These calculated values have been blurred a little, so none is exact

compound & symmetry & system & functional & remark & result \\
\hline
4H-silicon carbide & - & pair made of an interstitial O atom and a Mg dopant on a Si site & approximate HSE06 & - & binding energy (positive if they attract) (between neutral defects) 1.58 eV \\
C & Fd-3m & La migration by the interstitial mechanism, diamond-cubic, charge +3 & approximate r2SCAN & In r2SCAN, with 2 unpaired electrons, a form that isn't compact lies up to 1.6 eV below the one that the barrier counts from & migration barrier (in all three dimensions) 3.25 eV \\